Estimated by a model fitted to DFT

TbZn(110)/c-BN(100) by estimated r²SCAN+rVV10 (remark: this method failed a lab check: work of separation) → interface separation energy 3.08 J/m^2
Mo3Ge(100)/RbF(100) by estimated r²SCAN+rVV10 (remark: this method failed a lab check: work of separation) → interface separation energy 0.76 J/m^2
Cu2ZnSiTe4(001)/BiSe2(100) by estimated r²SCAN+rVV10 → interface separation energy 0.6 J/m^2
MnIr(110)/cubic ZrO2(110) by estimated r²SCAN+rVV10 (remark: this method failed a lab check: work of separation) → interface separation energy 2.02 J/m^2
Cr2AlC(0001)/Pd2Ge(11-21) by estimated r²SCAN+rVV10 → interface separation energy 4 J/m^2
Au(111)/NiTe2(0001) by estimated r²SCAN+rVV10 → interface separation energy 1.15 J/m^2
Nb2AlC(10-10)/PmPo(100) by estimated r²SCAN+rVV10 → interface separation energy 1.48 J/m^2
Pbcm PbO(100) on Pnma GeS(100) by estimated r²SCAN+rVV10 → interface separation energy 0.36 J/m^2
Rb2O(111)/InSe(0001) (P63/mmc) by estimated r²SCAN+rVV10 → interface separation energy 0.32 J/m^2
I4/mmm Gd2BiO2(101) on Pm-3m HfRu(111) by estimated r²SCAN+rVV10 → interface separation energy 2.64 J/m^2
Hf2Ge(112)/Mo2C(010) by estimated r²SCAN+rVV10 → interface separation energy 5.06 J/m^2
Ta2Si(101)/MgPd(100) by estimated r²SCAN+rVV10 → interface separation energy 3.98 J/m^2
Nb3Au(100)/ErMg(100) by estimated r²SCAN+rVV10 → interface separation energy 3.28 J/m^2
Fm-3m Al(111) on R-3c NaNO3(10-11) by estimated r²SCAN+rVV10 (remark: this method failed a lab check: work of separation) → interface separation energy 0.36 J/m^2
Fm-3m Be2C(111) on R-3m TlErS2(0001) by estimated r²SCAN+rVV10 → interface separation energy 0.25 J/m^2
BaAg5(10-10)/Mg(10-11) by estimated r²SCAN+rVV10 → interface separation energy 1.7 J/m^2